{"formula": "P2₁/c Ca₃WO₆ (101̄) covered by R3̄c CaCO₃ (101̄4)", "xc": "ML-r²SCAN+rVV10", "remark": "this method failed a lab check", "separation work [J/m^2]": 1.42}
{"formula": "hexagonal Ca₂Pt₆SnP", "sg": "P6̄", "xc": "ML-r2SCAN meta-GGA", "estimated band gap [eV]": 0.00}
{"formula": "Os (0001) in contact with lithiophosphate-structured Li₃PO₄ (110)", "xc": "ML-r²SCAN+rVV10", "remark": "this method failed a lab check", "ideal work of separation (W_sep) [J/m^2]": 0.67}
{"formula": "Ta/6H-SiC (0001) contact", "xc": "ML-r2SCAN meta-GGA", "specific interfacial energy [J/m^2]": 0.88}
{"formula": "tetragonal BaAg₂CrS₄", "sg": "I4̄2m", "xc": "ML-r²SCAN+rVV10, quasi-harmonic to first order", "direction-averaged linear expansion coefficient αL(300 K) computed with the r2SCAN functional [10⁻⁶/K]": 13.4}
{"formula": "PdAs₂/BeTe (001) contact", "xc": "ML-r²SCAN with HSE06 band edges", "remark": "this method failed a lab check", "ΦBn [eV]": 1.99}
{"formula": "monoclinic PdGe₁₅O₃₂", "sg": "C2", "xc": "ML-r²SCANh", "formation energy [eV atom⁻¹]": -1.71}
{"formula": "La2O2S", "sg": "P-3m1", "case": "(0001) surface", "xc": "ML-r2SCAN meta-GGA", "ionization potential [eV]": 5.07}
{"formula": "trigonal YHfN(0001)", "sg": "P3̄1m", "xc": "ML-r2SCAN meta-GGA", "vacuum work function [eV]": 4.00}
{"formula": "tetragonal Sc₂Ir₅CoB₂(210)", "sg": "P4/mbm", "xc": "ML-r2SCAN meta-GGA", "surface energy γ [J/m^2]": 2.52}
{"formula": "orthorhombic Y₆CrAsSeS₉", "sg": "Pnma", "xc": "ML-G0W0 with spin-orbit coupling", "estimated band gap [eV]": 1.18}
{"formula": "Ba3Fe2WO9", "sg": "P2/m", "xc": "ML-r²SCAN+U and HSE06", "static relative permittivity": 36.6}
{"formula": "tetragonal Lu₆Sc₂In₆Ga₂SeS₃", "sg": "I4/mmm", "xc": "ML-r2SCAN meta-GGA", "bulk modulus [GPa]": 75}
{"formula": "amorphous Al33Sn29Zn27Ti11 oxide", "xc": "ML-r2SCAN meta-GGA", "remark": "a learned potential made the glass", "static dielectric constant": 13.3}
{"formula": "junction between MgTe₀.₉₃₇₅Se₀.₀₆₂₅ and InSb, coherently strained to (001)-oriented MgTe", "xc": "ML-HSE06+SOC", "remark": "this method failed a lab check", "valence band offset (MgSe₀.₀₆₂₅Te₀.₉₃₇₅ relative to InSb) [eV]": -1.51}
{"formula": "orthorhombic K₄SnSb₂As₂PdS₁₀(130)", "sg": "Cmcm", "case": "from the bulk band edges", "xc": "ML-HSE06 hybrid DFT", "ionization potential [eV]": 5.06}
{"formula": "amorphous Si30As42Te28", "xc": "ML-r²SCAN+rVV10", "remark": "a learned potential made the glass", "formation energy E_f [eV atom⁻¹]": 0.06}
{"formula": "hexagonal SrInGaAs₂", "sg": "P6₃mc", "case": "vanadium-on-Sr substitution", "xc": "ML-r²SCAN with HSE06 band edges", "remark": "further charges may be stable", "transition level ε(+/0) measured from the VBM [eV]": 0.01}
{"formula": "monoclinic Mo₁₂H₁₀O₁₂Pb₃", "sg": "C2/c", "xc": "ML-r²SCAN+rVV10", "estimated band gap [eV]": 1.41}
{"formula": "triclinic Rb₂Al₇Si₃AsO₂₀", "sg": "P1̄", "case": "neutral O vacancy, O-rich growth conditions", "xc": "ML-r2SCAN meta-GGA", "defect formation enthalpy ΔHf [eV]": 3.06}
{"formula": "LaPr3Ga4O12", "sg": "Pm", "case": "Mg on La's site", "xc": "an ML model of the study of a defect (r²SCAN, against HSE06's band edges, with one trapped carrier's self-interaction removed)", "remark": "further charges may be stable", "defect formation energy for a midgap Fermi level, minimized over the allowed atomic chemical potentials [eV]": 0.92}
{"formula": "PbLa/a-HfO₂", "xc": "ML-r2SCAN meta-GGA", "remark": "a learned potential made the glass", "unrelaxed W_sep [J/m^2]": 2.45}
{"formula": "monoclinic Zr₄Pd₃Pt", "sg": "Pm", "xc": "ML-r2SCAN meta-GGA", "plasma frequency [eV]": 2.88}
{"formula": "CdZn4Se5", "sg": "R3m", "case": "Y on Cd's site", "xc": "ML-HSE06 hybrid DFT", "remark": "further charges may be stable", "transition level ε(+/0) measured from the VBM [eV]": 1.93}
{"formula": "Y2Ni3Rh", "sg": "R-3m", "xc": "ML-DFT (PBEsol)", "bulk modulus [GPa]": 146}
{"formula": "hexagonal gallium(II) sulfide", "sg": "P6̄m2", "case": "Br-on-S substitution", "xc": "ML-r²SCAN+rVV10 with HSE06 band edges", "remark": "further charges may be stable", "transition level ε(0/−) measured from the VBM [eV]": 1.85}
{"formula": "amorphous Si₀.₅₂B₀.₃₁Zn₀.₁₇O₁.₆₇₅", "xc": "ML-r²SCAN+rVV10", "remark": "a learned potential made the glass", "density [g/cm^3]": 2.50}
{"formula": "Ba2Mg3F10", "sg": "C2/m", "case": "Li on Mg's site", "xc": "ML-DD-RSH-CAM", "remark": "further charges may be stable", "transition level ε(+/0) measured from the VBM [eV]": 2.05}
{"formula": "orthorhombic Tm₂RuB₆", "sg": "Pbam", "case": "neutral Tm vacancy, Tm-rich growth conditions", "xc": "ML-r2SCAN meta-GGA", "defect formation enthalpy ΔHf [eV]": 5.15}
{"formula": "orthorhombic LiAcTi₂WO₉", "sg": "Pmc2₁", "xc": "ML-r2SCAN meta-GGA", "clamped-ion dielectric permittivity ε(∞)": 5.11}
{"formula": "orthorhombic copper(I) dicyanamide(100)", "sg": "Cmcm", "case": "from the bulk band edges", "xc": "ML-r²SCAN+rVV10", "ionization potential [eV]": 5.75}
{"formula": "junction between Ga₀.₄₃₇₅In₀.₅₆₂₅As and Mg₀.₆₈₇₅Cd₀.₃₁₂₅S, coherently strained to (110)-oriented AlAs", "xc": "ML-HSE06+SOC", "remark": "this method failed a lab check", "valence band offset (In₀.₅₆₂₅Ga₀.₄₃₇₅As relative to Cd₀.₃₁₂₅Mg₀.₆₈₇₅S) [eV]": 2.30}